| Formula | Functional | Remark | W_sep [J m⁻²] |
|---|---|---|---|
| bilayer of CrTe3 | ML-r2SCAN+rVV10 | this method failed a lab check | 0.417 |